Output of a DFT surrogate for known or invented materials (not calculations)

With ML-r²SCAN, we obtain for YAl₃V₂Cu₃Ag [C2/m] an intraband plasma frequency of 2.16 eV.
With ML-PBEsol with spin–orbit coupling, we obtain for BaPtSb [P-6m2] a resistivity ρ at 300 K of 45.7 uOhm cm.
With ML-r2SCAN+rVV10, we obtain for ordered Cs₀.₂₅Na₀.₂₅Li₁.₅Si₂O₅ [C2/m] an electron effective mass m* of 0.55 m_e.
Calculations on the PtIn₂–diamond(100) interface with ML-r2SCAN with HSE06 band edges (remark: this method failed a lab check) yield a Schottky barrier Φn of 4.55 eV.
Calculations on In₃HoTe₂ [Fddd] with ML-r2SCAN+rVV10 yield a modulus of elasticity in shear of 19.3 GPa.
Calculations on a neutral vacant hafnium site in ZnHfN [P3] (Hf-rich conditions) with ML-r²SCAN yield an E_f of 4.05 eV.
With ML-r2SCAN+rVV10, we obtain for monolayer α-In2Se3 (tetrahedral In down) on Co(0001) an unrelaxed work of separation W_sep of 2.00 J/m^2.
With ML-r2SCAN+U+rVV10, we obtain for a (100)-oriented surface of CsSn₂VBr₈ [P-1] (from the bulk band edges) an IP of 6.12 eV.
Calculations on ordered K₀.₂₅RbNa₀.₇₅LiTlF₆ [P2₁/c] (evaluated at temperature T = 300 K) with ML-r²SCAN yield a lattice thermal conductivity κ_pure of isotopically pure material of 0.72 W/m·K.
Calculations on the (0001) surface of Cr3Si2N6 [R-3m] with ML-r²SCAN yield a surface energy per unit area of 0.08 J/m^2.
With ML-r²SCAN, we obtain for scandium tantalate [P2/c] an optical dielectric constant of 4.59.
Calculations on the (11-20) surface of La5Sn3O [P63/mcm] with ML-GGA-PBEsol yield a surface energy per unit area of 0.96 J/m^2.